Surrogate-model predictions

{"formula": "HfZrO4", "sg": "Pc", "case": "As_O substitution next to a Li_i interstitial, an ordered alloy", "xc": "ML-estimated HSE06", "remark": "shallow levels aren't counted", "+4/+2 ionization level above the VBM [eV]": 2.03}
{"formula": "hexagonal La2O3", "case": "N at a site normally held by O and Mn on the La sublattice on neighbouring sites", "xc": "ML-predicted HSE06", "remark": "shallow levels aren't counted", "ε(+3/+2) referenced to the valence band edge [eV]": 1.81}
{"formula": "monoclinic HfO2", "sg": "P21/c", "case": "substitutional Fe on the Hf site in the first coordination shell of N at an interstitial site", "xc": "ML-estimated HSE06", "remark": "shallow levels aren't counted", "0/-1 level, VBM-referenced [eV]": 2.74}
{"formula": "wurtzite GaN", "case": "Li_Ga-Sn_Ga complex", "xc": "ML-HSE06", "remark": "shallow levels aren't counted", "thermodynamic charge transition level (0/-1) from the valence band [eV]": 0.79}
{"formula": "α-quartz SiO2", "case": "Li on Si's site next to interstitial K", "xc": "ML-estimated HSE06", "remark": "shallow levels aren't counted", "ε(+1/0) above the valence band maximum [eV]": 1.19}
{"formula": "cubic BN", "case": "Be_B-Nb_B pair", "xc": "surrogate HSE06", "remark": "shallow levels aren't counted", "ε(0/-1) above the valence band maximum [eV]": 4.43}
{"formula": "tetragonal SrTiO3", "sg": "I4/mcm", "case": "C_Ti-Fe_Ti complex", "xc": "surrogate HSE06", "remark": "shallow levels aren't counted", "transition level above valence band (+1/0) [eV]": 0.9}
{"formula": "wurtzite AlN", "case": "O_N-Y_Al pair", "xc": "surrogate HSE06", "remark": "shallow levels aren't counted", "ε(0/-1) referenced to the valence band edge [eV]": 4.95}
{"formula": "α-Al2O3", "case": "one W atom in place of a host Al atom and interstitial K side by side", "xc": "ML-predicted HSE06", "remark": "shallow levels aren't counted", "position of the +4/+3 level above the VBM [eV]": 2.09}
{"formula": "β-Si3N4", "case": "Lu at a Si site next to an O atom at an interstitial site", "xc": "ML-HSE06", "remark": "shallow levels aren't counted", "ε(+1/0) referenced to the valence band edge [eV]": 0.29}
{"formula": "2H-WS2", "sg": "P63/mmc", "case": "interstitial Cr atom next to the Ga_W substitutional defect", "xc": "ML-HSE06", "remark": "shallow levels aren't counted", "location of ε(0/-1) above the valence band edge [eV]": 0.44}
{"formula": "cubic CdTe", "case": "Br substituting for Te paired with substitutional C on the Cd sublattice", "xc": "ML-predicted HSE06", "remark": "shallow levels aren't counted", "ε(+3/+1) above the valence band maximum [eV]": 0.37}
{"formula": "germanium", "case": "interstitial H paired with an extra, interstitial Mn atom", "xc": "ML-predicted HSE06", "remark": "shallow levels aren't counted", "transition level above valence band (+1/0) [eV]": 0.28}
{"formula": "sinoite (Si2N2O)", "case": "Ga on the N site paired with a P atom occupying a Si site", "xc": "ML-HSE06", "remark": "shallow levels aren't counted", "transition level above valence band (-1/-3) [eV]": 5.84}
{"formula": "crystalline InGaZnO4, with Ga and Zn ordered in rows", "case": "nearest-neighbor pair of a tellurium atom occupying an oxygen site and sulfur in place of one oxygen atom", "xc": "estimated HSE06", "remark": "shallow levels aren't counted", "E(+4/+2) − E_VBM [eV]": 0.69}
{"formula": "rock-salt MgO", "case": "first-neighbour pair formed by C occupying one O site and Sc at a site normally held by Mg", "xc": "estimated HSE06", "remark": "shallow levels aren't counted", "transition level above valence band (+2/+1) [eV]": 1.77}
{"formula": "silicon", "case": "pair made of an interstitial vanadium atom and a B substitutional", "xc": "surrogate HSE06", "remark": "shallow levels aren't counted", "E(+/0) - E_VBM [eV]": 0.83}
{"formula": "monoclinic ZrO2", "case": "first-neighbour pair formed by a vacancy left by a missing O atom and substitutional Re on the Zr site", "xc": "estimated HSE06", "remark": "shallow levels aren't counted", "+4/+3 thermodynamic level (from VBM) [eV]": 2.36}
{"formula": "β-Ga2O3", "case": "F interstitial adjacent to the Sc_Ga substitutional defect", "xc": "ML-estimated HSE06", "remark": "shallow levels aren't counted", "transition level above valence band (+1/0) [eV]": 0.49}
{"formula": "rutile SnO2", "sg": "P42/mnm", "case": "O atom at an interstitial site beside a Cr atom at an interstitial site", "xc": "ML-estimated HSE06", "remark": "shallow levels aren't counted", "+1/0 level, VBM-referenced [eV]": 2.53}
{"formula": "rhombohedral perovskite LaAlO3", "case": "Sc on La's site next to Zr on Al's site", "xc": "ML-estimated HSE06", "remark": "shallow levels aren't counted", "thermodynamic +2/+1 level above the valence band [eV]": 0.11}
{"formula": "bixbyite In2O3", "case": "La_In-Mg_In pair", "xc": "estimated HSE06", "remark": "shallow levels aren't counted", "transition level for 0/-1 relative to the VBM [eV]": 1.01}
{"formula": "4H-SiC", "case": "C at a Si site paired with a Cr interstitial", "xc": "surrogate HSE06", "remark": "shallow levels aren't counted", "ε(+1/0) above the valence band maximum [eV]": 2.34}
{"formula": "rutile TiO2", "sg": "P42/mnm", "case": "B occupying one Ti site as a nearest neighbour of Mg at a site normally held by Ti", "xc": "ML-estimated HSE06", "remark": "shallow levels aren't counted", "position of the +1/0 level above the VBM [eV]": 0.46}
{"formula": "C", "sg": "Fd-3m", "case": "Al_C substitutional defect and Au at a site normally held by C on neighbouring sites", "xc": "estimated HSE06", "remark": "shallow levels aren't counted", "+1/0 charge-state transition energy above the VBM [eV]": 0.66}
{"formula": "zinc-blende GaAs", "sg": "F-43m", "case": "Be on the Ga sublattice with Re at a site normally held by Ga as its nearest neighbour", "xc": "estimated HSE06", "remark": "shallow levels aren't counted", "transition level above valence band (0/-1) [eV]": 0.9}
{"formula": "zinc-blende GaP", "case": "Cl on P's site next to S on P's site", "xc": "surrogate HSE06", "remark": "shallow levels aren't counted", "+3/+2 level, VBM-referenced [eV]": 1.02}